Estimates, from a fitted model

# ML-estimated out-of-plane lattice constant [angstroms]; ML-estimated bulk modulus [GPa]; ML-estimated Debye temperature [kelvins]; ML-estimated formation energy [eV/atom]
tetragonal Cu2.01Ba1.03Pt0.147Sn0.833Se4 (I-4), 11.7, 43, 210, -0.85
Mg0.74Li0.26 (P63/mmc), 7.8, 30, 417, -0.06
Sr3Al4Cu8 (P63mc), 10.6, 62, 276, -0.22
ZnH6Sb4Dy3F (R-3c), 11.8, 45, 230, -0.78
tetragonal SrNi2 (I4/mmm), 9.6, 80, 248, -0.08
YFe2Au10 (P42/nnm), 7.1, 150, 180, -0.17
tetragonal Cu0.176Ag0.704Ga0.815Ge0.17S2 (I-42d), 11.2, 69, 275, -0.61
hexagonal K0.32Na0.68CoO2.06 (P63/mmc), 14.4, 130, 548, -1.57
RbMnAs0.5P0.5 (P4/nmm), 9.0, 28, 226, -0.59
hexagonal Eu5CaPt6As6 (P63/mmc), 9.6, 80, 204, -1.17
NaBaAs (P63/mmc), 6.1, 33, 228, -0.99
tetragonal Ba4Mn2S4I5 (I4/m), 10.0, 30, 167, -1.85
trigonal Rb2AuC2 (P-3m1), 6.5, 25, 164, -0.01
hexagonal Mn0.9Fe0.1CoGe (P63/mmc), 6.2, 130, 384, -0.25
Ge2HoMn2 (I4/mmm), 10.9, 100, 330, -0.54
rhombohedral SrMg2P2O8 (R-3), 15.4, 76, 516, -3.10
rhombohedral PtBr2.92Cl0.08 (R-3), 15.1, 21, 134, -0.37
Mo0.24Nb0.76S2 (R3m), 20.5, 61, 316, -1.13
hexagonal Ce6Ga2Ru (P-62m), 6.2, 43, 169, -0.43
Lu0.68Nb0.32Fe2 (P63/mmc), 9.1, 140, 347, -0.16
hexagonal PdTe0.2Bi0.8 (P63/mmc), 8.2, 90, 165, -0.37
tetragonal Zn0.22Co0.111Ni0.629Pt1.04 (P4/mmm), 9.1, 220, 296, -0.19
Na3.96Li0.04Br2O (I4/mmm), 17.0, 26, 274, -1.68
hexagonal CsGa3Te2O6F6 (P63mc), 10.2, 42, 282, -2.24
hexagonal Si0.95S0.25Se0.75 (P63mc), 10.9, 25, 247, -0.44
tetragonal Er0.18Dy0.82VO4 (I41/amd), 6.3, 130, 417, -3.18
trigonal SrPdRuSe6 (P-31c), 7.9, 56, 215, -0.67
GdNi1.57Fe1.43 (R-3m), 15.7, 110, 268, -0.23
NbReSe4 (P-6m2), 12.0, 50, 213, -0.72
rhombohedral ZrPI (R-3m), 23.6, 30, 211, -1.27
hexagonal Au2Cr3As3 (P-6m2), 8.2, 100, 240, -0.19
tetragonal SmMnAsS (P4/nmm), 8.6, 60, 257, -1.43